Surrogate-model predictions

When a vacancy on the N sublattice and an interstitial Na atom side by side in wurtzite AlN is calculated with ML-estimated HSE06 (remark: shallow levels aren't counted), the +2/+1 level relative to the VBM is 3.21 eV. We ran ML-HSE06 on S substituting for O next to an extra, interstitial Ni atom in monoclinic HfO2 (remark: shallow levels aren't counted) and found that its transition level above valence band (+6/+4) is 1.02 eV.